an ML model of a dielectric-dependent hybrid with spin–orbit coupling predicts that BiGaO3/AgSbO3 on LSAT(001) (remark: this method failed a lab check) has a hole barrier from the first layer into the second of 0.25 eV.
ML-r2SCAN+U gives Au1 O4 Ta1 (space group #57) a shear modulus of 60 GPa.
ML-r2SCAN gives ZnGa2SiO6 (space group P2/m) a shear modulus of 62 GPa.
ML-r2SCAN+rVV10 predicts that As4 Ba3 Si2 (space group #15) (remark: without LO-TO splitting) has a top optical phonon of 455 cm⁻¹.
ML-r2SCANh gives LiNb2SiO5F5 (space group P-1) a static permittivity of 11.2.
ML-r2SCAN gives amorphous Sn59Ge26Ag15 oxide (remark: a learned potential made the glass) a static dielectric constant of 13.6.
ML-r2SCAN+rVV10 predicts that a-Hf$_{0.74}$Si$_{0.13}$Zr$_{0.13}$O$_{1.31}$N$_{0.46}$ (remark: a learned potential made the glass) has a Young's modulus of 151 GPa.
ML-r2SCAN+rVV10 with HSE06 band edges gives GaAs(110) on GaP(110), fit 2 a valence offset (film less substrate) of 0.50 eV.
ML-HSE06 gives NaAsTe2 (space group I41md) a predicted band gap of 0.90 eV.
ML-r2SCAN+U gives As1 Fe2 O6 Sn1 (space group #1) a predicted band gap of 0.82 eV.
ML-r2SCAN+rVV10 with HSE06 band edges gives SiO$_{2}$(001) [P4$_{1}$2$_{1}$2] on ScN(100) a valence offset (film less substrate) of -3.07 eV.
ML-r2SCAN+rVV10 gives In(101) bonded to Sn-terminated CaSnO$_{3}$(010) (remark: this method failed a lab check) a work of separation of 1.15 J/m².